Task: estimate the ML-r²SCAN with HSE06 band edges result for Tl vacancy in ScTlVSe2S3 (C2) (in the growth that favours it most) (remark: further charges may be stable).
Answer: defect formation energy with EF halfway between the VBM and CBM 0.60 eV

Task: estimate the ML-r²SCAN+rVV10 result for the (311) surface plane of Al5Zn8 (F-43m, no. 216).
Answer: surface energy 0.98 J m-2

Task: estimate the ML-r²SCAN+rVV10 result for Ra2Te2Se5 (P6_3/mcm, no. 193).
Answer: estimated bandgap 0.00 eV

Q: What does ML-r²SCAN+rVV10 with HSE06 band edges give for single-layer InSe contacted by ZrN(100) (remark: this method failed a lab check)?
A: The Schottky barrier height for electrons is 0.26 eV.

Task: estimate the ML-r²SCAN+D4 result for the (110) surface plane of Ga2SiS (I-42d, no. 122).
Answer: IP 5.37 eV

Q: What does ML-r²SCAN give for the (10-2) surface plane of Zr48Co7Ni8Ir (Pm, no. 6)?
A: The surface energy is 1.81 J m-2.

Task: estimate the ML-r²SCAN+U result for the Fe_La + La_Fe antisite pair in LaFeO3 (P4mm, no. 99) (charge: 0).
Answer: ΔE for site exchange of a nearby atom pair 4.65 eV

Q: What does ML-r²SCAN+rVV10 give for Ni2GeS4 (Fd-3m, no. 227)?
A: The ΔHf is -0.47 eV/atom.

Q: What does ML-HSE give for Ba3Cr2O8 (I-4, no. 82)?
A: The optical permittivity ε_opt is 3.65.

Task: estimate the ML-r²SCAN result for Ba4Sn3Te12Rh4 (C2/m, no. 12).
Answer: bare plasma frequency ωpl 1.42 eV

Q: What does ML-r²SCAN give for Ga3CO2 (Immm, no. 71)?
A: The electrical resistivity at 300 K is 22.4 μΩ cm.

Task: estimate the ML-r²SCAN result for C9H10O2 (P21) (at 300 K).
Answer: phonon thermal conductivity of the isotopically pure crystal 1.50 W m⁻¹ K⁻¹